# Neural-network predictions for real and hypothetical materials (not first-principles results)

ML-r²SCAN with hybrid band edges run on Be0.7Y0.3O1.15 on top of InGaP2 (remark: a learned potential made the glass; this method failed a lab check) finished: CBO (Be0.7Y0.3O1.15 relative to InGaP2) = 2.55 eV
ML-r²SCAN with hybrid band edges run on Hf0.9Lu0.1O1.95 on top of InP (remark: a learned potential made the glass; this method failed a lab check) finished: CBO (Hf0.9Lu0.1O1.95 relative to InP) = 2.65 eV
ML-r²SCAN with hybrid band edges run on Al0.6Ti0.4O1.7 on top of 4H-SiC (remark: a learned potential made the glass; this method failed a lab check) finished: CBO (Al0.6Ti0.4O1.7 relative to 4H-SiC) = 0.12 eV
ML-r²SCAN with hybrid band edges run on Si0.7Mg0.3O1.03N0.44 on top of 1L WSe2 (remark: a learned potential made the glass; this method failed a lab check) finished: CBO (Si0.7Mg0.3O1.03N0.44 relative to WSe2) = 1.93 eV